# Neural-network predictions for known or invented materials (not calculations)

When amorphous SiBNH (atomic ratio Si:B:N:H = 27:32:20:21, ρ = 2.616 g/cm³) is calculated with ML-r2SCAN+rVV10 (remark: a learned potential made the glass), the formation energy is -0.17 eV/atom.
We ran ML-r2SCAN+rVV10 with HSE06 band edges on Cmcm LaRh(010) on F-43m CdS(100) (remark: this method failed a lab check) and found that its Schottky barrier height for electrons is 0.08 eV.
We ran ML-GGA-PBEsol on GaAl4 in P6/mmm and found that its bulk modulus is 81 GPa.
We ran ML-r²SCAN on V8Fe3Ge9Ir12 in R3m and found that its shear modulus is 83 GPa.